Properties predicted by machine learning for known or invented materials

a GaSb/InxAl1−xSb (x = 0.3125) heterostructure, coherently strained to (001)-oriented InP was studied in ML-HSE06 + spin-orbit coupling (remark: this method failed a lab check), where its VBM of GaSb relative to In0.3125Al0.6875Sb equals 0.21 eV.